Estimates, from a fitted model

# ML-estimated band gap [eV]; ML-estimated heat of formation [eV/atom]
Zn0.83Hg0.17Te: 1.45 -0.51
In1 O6 P1 Zn2: 4.17 -2.16
Al4 Ba5 O7 Te4: 3.07 -2.69
MgTa0.01Nb1.99S4: 1.10 -1.40
Cu2HgI3.96Cl0.04: 1.95 -0.37
Ag6 Br2 Mo3 O10: 2.75 -1.21
F29 Nb9 O20 Sr12: 4.47 -3.58
Ni5F2O4: 4.15 -1.53
CuW0.1Mo0.9O4: 2.15 -1.61
Co15 Ge2 Na3 S28: 0.67 -0.58
In2 Ir4 Sn4 Tb1: 0.27 -0.51
AlSb2Se2I4Br (C2/c): 1.69 -0.53
Sm0.08Gd1.92O3: 5.44 -3.78
SiTe4Zr: 0.76 -0.63
CuGeNd3Se7: 1.87 -1.51
As1 Eu1 Li1 Se4: 1.32 -1.05
EuGa2Cu2SnTe7: 0.80 -0.55
Co2 Mn4 O11 Sr1: 1.17 -1.99
Sm0.05Y0.95H3: 2.57 -0.63
Ag6AsS5Br: 1.39 -0.19
Tm3Nb7O22: 3.75 -3.20
Ba1 O8 Sr1 W2: 4.80 -2.79
BaZn2Sb0.03As1.97: 0.25 -0.76
Cd0.21Mg0.79Se: 3.30 -1.31
As3 Ba4 Na1: 0.89 -1.15
O3N0.94F0.06Pt0.175: 2.81 -0.22
Ga0.56In1.44Se3: 2.01 -0.70
Sc1.2In0.8GeO5: 4.83 -2.73
Nb3 O12 Rb1 Se2: 3.46 -2.15
Ba2P1.4Bi0.6Se5: 1.78 -1.21
Rb3 Sn7 Te20 Tm3: 0.79 -0.68
Dy1 I1 S1 (Pmmn): 3.50 -2.04